a-Te0.4Ga0.32Ti0.28 by ML-r2SCAN+rVV10 (remark: a learned potential made the glass) => density (d) 5.5 g/cm³